Surrogate-model predictions for known or invented materials (not first-principles results).

With ML-HSE06, we obtain for CrSbF10 (space group P2_1/c) an electronic permittivity of 2.27. With ML-r²SCAN and HSE06, we obtain for CaCd3Fe4F20 (space group P2_1/c) an electronic permittivity of 2.35. Calculations on Ni3CoO6 (space group Ia-3) with ML-r2SCAN yield a formation energy of -1.07 eV per atom. With ML-r2SCAN, we obtain for RbInGeO4 (space group Pm) a shear modulus of 24.6 GPa. Calculations on amorphous hafnium yttrium titanium oxide (Hf0.78Y0.13Ti0.09O1.935) with ML-r²SCAN+rVV10 (remark: a learned potential made the glass) yield a density of 8.53 g/cm³. With ML-RPBE, we obtain for a (103)-oriented surface of Pd2InH2 (space group I4/mmm) an adsorption energy of CO by RPBE of -0.45 eV. Calculations on amorphous Si-Al-Ni (34 at.% Al and 23 at.% Ni, balance Si) with ML-r2SCAN (remark: a learned potential made the glass) yield a density of 4.15 g/cm³. Calculations on an orthorhombic TiSi(001)/cuprite Cu2O(111) junction with ML-r²SCAN+rVV10 (remark: this method failed a lab check) yield a work of separation of 2.70 J/m². Calculations on Zr_Se in Cu2CdGeTe2Se2 (space group Fmm2) with ML-r²SCAN+rVV10 with HSE06 band edges (remark: further charges may be stable) yield a transition level above valence band (0/-1) of 0.51 eV. With ML-r²SCAN+rVV10 with HSE06 band edges, we obtain for S_i in Ba2OS (space group P4/nmm) (at the chemical potential limit most favorable to the defect) (remark: further charges may be stable) a formation energy with Fermi level in mid gap of 1.80 eV. With ML-r²SCAN+rVV10, we obtain for amorphous Te-Sb-As-Ge (25 at.% Sb, 17 at.% As and 10 at.% Ge, balance Te) (remark: a learned potential made the glass) a formation energy of 0.06 eV/atom. Calculations on amorphous tantalum bismuth boron oxide (Bi/(Ta+Bi+B) = 0.39, B/(Ta+Bi+B) = 0.19) with ML-r²SCAN+rVV10 (remark: a learned potential made the glass) yield a Young's modulus of 64 GPa. Calculations on the β-In2O3/β-Al0.75Ga1.25O3 interface (substrate: β-Al0.5In0.5GaO3(001)) with an ML model of a dielectric-dependent hybrid+SOC (remark: this method failed a lab check) yield an electron barrier from the first layer into the second of 1.54 eV. Calculations on Ce10Zn8B12Pt25 (space group I4/mmm) with ML-r2SCAN yield a bulk modulus of 160 GPa. With ML-r2SCAN, we obtain for BaZnMoO5 (space group C2/c) an electron effective mass of 1.50 electron masses. Calculations on amorphous Fe79Ca16Ta5 with ML-r2SCAN (remark: a learned potential made the glass) yield a density of 6.36 g/cm³.